## a-Si₁₈.₃Y₉.₃La₆.₁Zr₂.₂O₆₄.₁
ML-r2SCAN+rVV10 results
remark: a learned potential made the glass
mass density ρm: 4.14 g/cc

## a-Hf₁₈.₈Zr₉.₇Sc₄.₂Ca₂.₁O₆₅.₃
ML-r2SCAN+rVV10 results
remark: a learned potential made the glass
mass density ρm: 7.41 g/cc

## amorphous Si62Al29Au9 oxynitride with 65% N
ML-r2SCAN+rVV10 results
remark: a learned potential made the glass
mass density ρm: 3.54 g/cc

## a-In₁₈.₇Nb₁₁.₂Al₄Zn₂.₂O₆₄
ML-r2SCAN+rVV10 results
remark: a learned potential made the glass
mass density ρm: 5.77 g/cc